Machine-learning estimates, not calculations

We ran surrogate HSE06 on Zn on C's site next to interstitial Li in 4H-SiC and found that its binding energy (positive if they attract) (Fermi level at the conduction band's bottom) is 1.65 eV.